Learned estimates of DFT results for materials that may not exist (not first-principles results)

At the ML-HSE06 with spin–orbit coupling level, InxAl1−xSb (x = 0.875)/In0.5625Al0.375Ga0.0625As, strained to In0.125Al0.875Sb (001) (remark: this method failed a lab check) shows a valence band offset Ev(In0.875Al0.125Sb) − Ev(In0.5625Al0.375Ga0.0625As) of 0.68 eV.
According to ML-HSE06 with spin–orbit coupling, AlxGa1−xAs (x = 0.375)/Al0.5Ga0.5As0.8125Sb0.1875, strained to In0.375Ga0.625P (001) (remark: this method failed a lab check) has a valence band offset Ev(Al0.375Ga0.625As) − Ev(Al0.5Ga0.5As0.8125Sb0.1875) of -0.28 eV.
According to ML-HSE06 with spin–orbit coupling, gallium arsenide/InxGa1−xAs (x = 0.75), strained to GaAs (001) (remark: this method failed a lab check) has a valence band offset Ev(GaAs) − Ev(In0.75Ga0.25As) of -0.27 eV.
According to ML-HSE06 with spin–orbit coupling, In0.1875Al0.0625Ga0.75As/InxGa1−xAs (x = 0.3125), strained to In0.3125Al0.6875As (001) (remark: this method failed a lab check) has a valence band offset Ev(In0.1875Al0.0625Ga0.75As) − Ev(In0.3125Ga0.6875As) of -0.01 eV.
At the ML-HSE06 with spin–orbit coupling level, AlxGa1−xN (x = 0.125)/InxGa1−xN (x = 0.0625), strained to In0.3125Al0.5625Ga0.125N (0001) (remark: this method failed a lab check) shows a valence band offset Ev(Al0.125Ga0.875N) − Ev(In0.0625Ga0.9375N) of -0.06 eV.
At the ML-HSE06 with spin–orbit coupling level, HgxMg1−xS (x = 0.0625)/AlAs1−xPx (x = 0.3125), strained to GaAs (001) (remark: this method failed a lab check) shows a valence band offset Ev(Hg0.0625Mg0.9375S) − Ev(AlAs0.6875P0.3125) of -1.77 eV.
According to ML-HSE06 with spin–orbit coupling, InxGa1−xAs (x = 0.875)/Cd0.125Mg0.875Se0.9375Te0.0625, strained to InP (110) (remark: this method failed a lab check) has a valence band offset Ev(In0.875Ga0.125As) − Ev(Cd0.125Mg0.875Se0.9375Te0.0625) of 1.54 eV.
At the ML-HSE06 with spin–orbit coupling level, gallium arsenide/Zn0.8125Mg0.1875S0.875Te0.125, strained to Ge (110) (remark: this method failed a lab check) shows a valence band offset Ev(GaAs) − Ev(Zn0.8125Mg0.1875S0.875Te0.125) of 1.11 eV.
According to ML-HSE06 with spin–orbit coupling, In0.625Al0.125Ga0.25As/In0.625Ga0.375As0.4375P0.5625 on InAs0.125P0.875(001) (remark: this method failed a lab check) has a valence band offset Ev(In0.625Al0.125Ga0.25As) − Ev(In0.625Ga0.375As0.4375P0.5625) of 0.10 eV.
According to ML-HSE06 with spin–orbit coupling, magnesium telluride/Hg0.6875Zn0.0625Cd0.25Te, strained to HgTe (001) (remark: this method failed a lab check) has a valence band offset Ev(MgTe) − Ev(Hg0.6875Zn0.0625Cd0.25Te) of -1.00 eV.
According to ML-HSE06 with spin–orbit coupling, Al0.5625Ga0.4375Sb/In0.25Al0.75As on GaSb(001) (remark: this method failed a lab check) has a valence band offset Ev(Al0.5625Ga0.4375Sb) − Ev(In0.25Al0.75As) of 0.52 eV.
At the ML-HSE06 with spin–orbit coupling level, gallium phosphide/CdxMg1−xS (x = 0.375), strained to In0.75Al0.25As (001) (remark: this method failed a lab check) shows a valence band offset Ev(GaP) − Ev(Cd0.375Mg0.625S) of 1.67 eV.
At the ML-HSE06 with spin–orbit coupling level, InxGa1−xP (x = 0.625)/GaAs1−xPx (x = 0.5625), strained to AlP (001) (remark: this method failed a lab check) shows a valence band offset Ev(In0.625Ga0.375P) − Ev(GaAs0.4375P0.5625) of -0.07 eV.
At the ML-HSE06 with spin–orbit coupling level, InxGa1−xN (x = 0.0625)/AlxGa1−xN (x = 0.125), strained to GaN (0001) (remark: this method failed a lab check) shows a valence band offset Ev(In0.0625Ga0.9375N) − Ev(Al0.125Ga0.875N) of 0.17 eV.
At the ML-HSE06 with spin–orbit coupling level, indium phosphide/CdS0.5Se0.4375Te0.0625, strained to InP (001) (remark: this method failed a lab check) shows a valence band offset Ev(InP) − Ev(CdS0.5Se0.4375Te0.0625) of 0.35 eV.
At the ML-HSE06 with spin–orbit coupling level, In0.625Ga0.375As0.8125P0.1875/Al0.625Ga0.375As0.25Sb0.75 on In0.625Al0.375As(001) (remark: this method failed a lab check) shows a valence band offset Ev(In0.625Ga0.375As0.8125P0.1875) − Ev(Al0.625Ga0.375As0.25Sb0.75) of -0.38 eV.
At the ML-HSE06 with spin–orbit coupling level, CdSe1−xTex (x = 0.6875)/cadmium telluride, strained to GaSb (001) (remark: this method failed a lab check) shows a valence band offset Ev(CdSe0.3125Te0.6875) − Ev(CdTe) of -0.22 eV.
According to ML-HSE06 with spin–orbit coupling, In0.5625Al0.4375As0.3125Sb0.6875/In0.125Al0.75Ga0.125Sb, strained to GaSb (001) (remark: this method failed a lab check) has a valence band offset Ev(In0.5625Al0.4375As0.3125Sb0.6875) − Ev(In0.125Al0.75Ga0.125Sb) of 0.00 eV.
According to ML-HSE06 with spin–orbit coupling, Cd0.5625Mg0.4375Se0.6875Te0.3125/AlAs1−xSbx (x = 0.625), strained to InP (001) (remark: this method failed a lab check) has a valence band offset Ev(Cd0.5625Mg0.4375Se0.6875Te0.3125) − Ev(AlAs0.375Sb0.625) of -0.88 eV.
At the ML-HSE06 with spin–orbit coupling level, Cd0.875Mg0.125Te/MgSe0.125Te0.875 on CdTe(001) (remark: this method failed a lab check) shows a valence band offset Ev(Cd0.875Mg0.125Te) − Ev(MgSe0.125Te0.875) of 0.57 eV.
According to ML-HSE06 with spin–orbit coupling, InxAl1−xAs (x = 0.125)/magnesium selenide, strained to GaAs0.375P0.625 (001) (remark: this method failed a lab check) has a valence band offset Ev(In0.125Al0.875As) − Ev(MgSe) of 1.52 eV.
At the ML-HSE06 with spin–orbit coupling level, GaAs0.1875Sb0.8125/AlAs0.125Sb0.875 on AlAs0.6875Sb0.3125(001) (remark: this method failed a lab check) shows a valence band offset Ev(GaAs0.1875Sb0.8125) − Ev(AlAs0.125Sb0.875) of 0.40 eV.
According to ML-HSE06 with spin–orbit coupling, In0.1875Al0.125Ga0.6875P/gallium arsenide, strained to Al0.8125Ga0.1875P (001) (remark: this method failed a lab check) has a valence band offset Ev(In0.1875Al0.125Ga0.6875P) − Ev(GaAs) of -0.70 eV.
At the ML-HSE06 with spin–orbit coupling level, In0.4375Ga0.5625As/InP on GaP(001) (remark: this method failed a lab check) shows a valence band offset Ev(In0.4375Ga0.5625As) − Ev(InP) of 0.49 eV.
According to ML-HSE06 with spin–orbit coupling, Hg0.6875Mg0.3125Se0.1875Te0.8125/Cd0.6875Mg0.3125S0.25Te0.75, strained to CdTe (001) (remark: this method failed a lab check) has a valence band offset Ev(Hg0.6875Mg0.3125Se0.1875Te0.8125) − Ev(Cd0.6875Mg0.3125S0.25Te0.75) of 0.33 eV.
According to ML-HSE06 with spin–orbit coupling, InxGa1−xAs (x = 0.3125)/Zn0.3125Cd0.25Mg0.4375S, strained to ZnS0.5Se0.5 (001) (remark: this method failed a lab check) has a valence band offset Ev(In0.3125Ga0.6875As) − Ev(Zn0.3125Cd0.25Mg0.4375S) of 2.12 eV.
According to ML-HSE06 with spin–orbit coupling, In0.75Al0.1875Ga0.0625As0.75Sb0.25/In0.25Al0.75As0.625Sb0.375, strained to AlSb (110) (remark: this method failed a lab check) has a valence band offset Ev(In0.75Al0.1875Ga0.0625As0.75Sb0.25) − Ev(In0.25Al0.75As0.625Sb0.375) of 0.05 eV.
At the ML-HSE06 with spin–orbit coupling level, ZnxMg1−xSe (x = 0.1875)/Al0.9375Ga0.0625As0.0625P0.9375, strained to GaP (001) (remark: this method failed a lab check) shows a valence band offset Ev(Zn0.1875Mg0.8125Se) − Ev(Al0.9375Ga0.0625As0.0625P0.9375) of -0.53 eV.
At the ML-HSE06 with spin–orbit coupling level, Al0.0625Ga0.9375As0.5625Sb0.4375/aluminum arsenide, strained to InP (001) (remark: this method failed a lab check) shows a valence band offset Ev(Al0.0625Ga0.9375As0.5625Sb0.4375) − Ev(AlAs) of 0.78 eV.
According to ML-HSE06 with spin–orbit coupling, In0.3125Al0.6875As0.8125Sb0.1875/InxGa1−xAs (x = 0.5), strained to InP (001) (remark: this method failed a lab check) has a valence band offset Ev(In0.3125Al0.6875As0.8125Sb0.1875) − Ev(In0.5Ga0.5As) of -0.11 eV.
According to ML-HSE06 with spin–orbit coupling, ZnxMg1−xS (x = 0.6875)/Al0.75Ga0.25As0.8125P0.1875, strained to GaAs (001) (remark: this method failed a lab check) has a valence band offset Ev(Zn0.6875Mg0.3125S) − Ev(Al0.75Ga0.25As0.8125P0.1875) of -1.37 eV.
According to ML-HSE06 with spin–orbit coupling, GaP0.8125Sb0.1875/In0.5Al0.5As0.875P0.125 on GaAs(001) (remark: this method failed a lab check) has a valence band offset Ev(GaP0.8125Sb0.1875) − Ev(In0.5Al0.5As0.875P0.125) of 0.18 eV.